Machine-learning estimates, not calculations

We ran ML-estimated r2SCAN+rVV10 on NiAs-type rhodium monotelluride (10$\bar{1}$0) on a hexagonal niobium disilicide (10$\bar{1}$0) substrate and found that its interfacial work of separation is 2.1 J/m^2.

We ran ML-estimated r2SCAN+rVV10 on cubic TiIr$_{3}$(100) on an orthorhombic copper germanium telluride (010) substrate and found that its interfacial work of separation is 2.8 J/m^2.

We ran ML-estimated r2SCAN+rVV10 on anti-ThCr2Si2-type Gd$_{2}$BiO$_{2}$(101) on a cubic aluminum phosphide (110) substrate (remark: this method failed a lab check: work of separation) and found that its interfacial work of separation is 1.1 J/m^2.

When monoclinic Ti$_{8}$Se$_{3}$(001) on a cubic aluminum arsenide (110) substrate is calculated with ML-estimated r2SCAN+rVV10 (remark: this method failed a lab check: work of separation), the interfacial work of separation is 1.8 J/m^2.

When P41212 SiO2(101) on R-3m MgCN2(01-12) is calculated with ML-estimated r2SCAN+rVV10, the interfacial work of separation is 1.9 J/m^2.

We ran ML-estimated r2SCAN+rVV10 on hexagonal LaZn$_{5}$(11$\bar{2}$1) on a B2 NdZn(110) substrate and found that its interfacial work of separation is 2.2 J/m^2.

When hexagonal close-packed osmium(10$\bar{1}$0) on an orthorhombic BaAu$_{2}$P$_{4}$(001) substrate is calculated with ML-estimated r2SCAN+rVV10 (remark: this method failed a lab check: work of separation), the interfacial work of separation is 3.4 J/m^2.

When indium monoselenide (0001) (P$\bar{6}$m2) on an orthorhombic barium iodide (001) substrate is calculated with ML-estimated r2SCAN+rVV10, the interfacial work of separation is 0.2 J/m^2.

When tetragonal dihafnium silicide (211) on a hexagonal ZrNi$_{3}$(10$\bar{1}$1) substrate is calculated with ML-estimated r2SCAN+rVV10, the interfacial work of separation is 4.5 J/m^2.

When cubic Sr$_{3}$SnO(100) on a MoSi2-type OsAl$_{2}$(001) substrate is calculated with ML-estimated r2SCAN+rVV10 (remark: this method failed a lab check: work of separation), the interfacial work of separation is 1.7 J/m^2.

When CuAu-I-type platinum manganese (110) on a trigonal platinum diselenide (0001) substrate is calculated with ML-estimated r2SCAN+rVV10, the interfacial work of separation is 1.4 J/m^2.

We ran ML-estimated r2SCAN+rVV10 on cubic boron phosphide (110) on a rhombohedral boron subarsenide (10$\bar{1}$1) substrate and found that its interfacial work of separation is 3.5 J/m^2.

We ran ML-estimated r2SCAN+rVV10 on Fm-3m Rh(100) on P-3m1 SrZn2As2(0001) (remark: this method failed a lab check: work of separation) and found that its interfacial work of separation is 2.7 J/m^2.

When tetragonal tungsten monoboride (112) on a cubic antiperovskite Na$_{3}$OCl(100) substrate is calculated with ML-estimated r2SCAN+rVV10 (remark: this method failed a lab check: work of separation), the interfacial work of separation is 2 J/m^2.

We ran ML-estimated r2SCAN+rVV10 on P42/mnm TiO2(100) on P4/nmm ThOSe(001) and found that its interfacial work of separation is 0.3 J/m^2.

We ran ML-estimated r2SCAN+rVV10 on P63/mmc Ti2AlC(0001) on P43212 Cu2S(100) (remark: this method failed a lab check: work of separation) and found that its interfacial work of separation is 2.9 J/m^2.

When orthorhombic YGe(010) on a bcc chromium(100) substrate is calculated with ML-estimated r2SCAN+rVV10, the interfacial work of separation is 2.3 J/m^2.

We ran ML-estimated r2SCAN+rVV10 on L12 ThRh$_{3}$(110) on a hexagonal molybdenum disulfide (0001) substrate (remark: this method failed a lab check: work of separation) and found that its interfacial work of separation is 1.7 J/m^2.

We ran ML-estimated r2SCAN+rVV10 on monazite-type lanthanum phosphate (010) with a gold(001) overlayer (remark: this method failed a lab check: a work of adhesion's change between two substrates) and found that its interfacial work of separation is 0.6 J/m^2.

We ran ML-estimated r2SCAN+rVV10 on orthorhombic Pd$_{3}$Te$_{2}$(110) on a bct indium(110) substrate and found that its interfacial work of separation is 1.7 J/m^2.

When Cmcm ScGe(001) on I41/a SrZnF4(001) is calculated with ML-estimated r2SCAN+rVV10 (remark: this method failed a lab check: work of separation), the interfacial work of separation is 1.2 J/m^2.

When high-temperature barium metasilicate (001) on a rhombohedral NaTmS$_{2}$(10$\bar{1}$4) substrate is calculated with ML-estimated r2SCAN+rVV10, the interfacial work of separation is 0.7 J/m^2.

When hexagonal magnesium diboride (10$\bar{1}$1) on a tetragonal Mo$_{3}$B$_{2}$(110) substrate is calculated with ML-estimated r2SCAN+rVV10, the interfacial work of separation is 5 J/m^2.

We ran ML-estimated r2SCAN+rVV10 on Mo-terminated CuAl2-type dimolybdenum boride (001) with a scandium(0001) overlayer (remark: this method has passed no lab check, and failed one on pairs that react) and found that its interfacial work of separation is 4.1 J/m^2.

We ran ML-estimated r2SCAN+rVV10 on cubic Laves phase YRh$_{2}$(111) on a hexagonal tungsten diselenide (0001) substrate (remark: this method failed a lab check: work of separation) and found that its interfacial work of separation is 1.4 J/m^2.

When B2 TbZn(100) on a tetragonal Nb$_{5}$Se$_{4}$(110) substrate is calculated with ML-estimated r2SCAN+rVV10, the interfacial work of separation is 2.3 J/m^2.

We ran ML-estimated r2SCAN+rVV10 on scheelite-type barium tungstate (001) with a gold(001) overlayer (remark: this method failed a lab check: a work of adhesion's change between two substrates) and found that its interfacial work of separation is 0.5 J/m^2.

We ran ML-estimated r2SCAN+rVV10 on monoclinic Ba$_{2}$ZnO$_{3}$(001) on a tetragonal cadmium germanium arsenide (100) substrate and found that its interfacial work of separation is 1.1 J/m^2.

We ran ML-estimated r2SCAN+rVV10 on orthorhombic perovskite-type sodium tantalate (010) with a titanium aluminide (101) overlayer (remark: this method failed a lab check: a work of adhesion's change between two substrates) and found that its interfacial work of separation is 1 J/m^2.

When cubic LaRh$_{2}$(100) on a tetragonal titanium hydride (101) substrate is calculated with ML-estimated r2SCAN+rVV10, the interfacial work of separation is 2.6 J/m^2.

When P6/mmm ScB2(0001) on Fm-3m ZrB12(111) is calculated with ML-estimated r2SCAN+rVV10, the interfacial work of separation is 7.6 J/m^2.

We ran ML-estimated r2SCAN+rVV10 on Im-3m Fe(100) on I4/mmm Pt2Si(101) and found that its interfacial work of separation is 3.2 J/m^2.